We used a machine-learned model to estimate what the named method would give for every value below; these are not calculations or measurements. Some random noise has been added.

For Zn(0001) on TiSi₂(001) (C49 structure) with 2.8 atoms of boron per square nanometre trapped beneath the film (remark: this method has passed no lab check, and failed one on pairs that react), surrogate r²SCAN+rVV10 gives the relaxed separation energy per unit area as about 1.33 J/m².
Question: For Sb(0001) on AlN(112̄0) (wurtzite structure) with hydrogen at 0.57 monolayer coverage between them (remark: this method failed its lab check), what is the impurity-modified work of separation in surrogate r²SCAN+rVV10? Answer: 0.4 J/m².
In this work, the film-substrate work of separation (including relaxation, with the impurity remaining on the surface where it is more stable) for Ta-terminated Ta₂AlC(0001) (211 MAX structure) covered first with 3.1e14 atoms/cm² of carbon and then with TiN(001) (remark: not checked against measurements) at the surrogate r2SCAN level is 1.8 J/m².
Result for an interface holding 1.3e15 atoms/cm² of chlorine between Ba(110) and MoC(101̄0) (tungsten carbide structure) (remark: this method has passed no lab check, and failed one on pairs that react), surrogate r²SCAN+rVV10 level, work of separation (relaxed, with the impurity staying on whichever surface gives the lower energy): about 1.1 J/m².
Surrogate r²SCAN+rVV10 puts the separation energy per unit area (after relaxation, impurity kept on the side that minimizes the energy) for Cu₃Au(111)/Ni₂Si(101) (Co2Si structure) with 0.12 ML of boron between film and substrate (remark: this method has passed no lab check, and failed one on pairs that react) at 3.21 J/m².
Turning to the Ag(001)/Si-terminated V₃Si(111) (A15 structure) boundary decorated with an amount of chromium equivalent to 1/2 ML (remark: this method has passed no lab check, and failed one on pairs that react), the surrogate r²SCAN+rVV10 relaxed work of separation (impurity left on the energetically preferred surface) amounts to about 2.8 J/m².
Note on the CuPd(110)/Mo₂N(001) (anti-anatase structure) stack with 9.7e14 hydrogen atoms per square centimetre between the layers (remark: not checked against measurements): work of adhesion (energy per area to part the interface into relaxed surfaces, leaving the impurity where the energy is lower) with surrogate r2SCAN is 2.11 J/m².
Q: What is the surrogate r2SCAN work of separation (relaxed, with the impurity staying on whichever surface gives the lower energy) for an interface holding 4.0 chromium atoms per square nanometre between Cu(111) and Nb-terminated NbB₂(0001) (aluminium diboride structure) (remark: not checked against measurements)? A: 3.1 J/m².
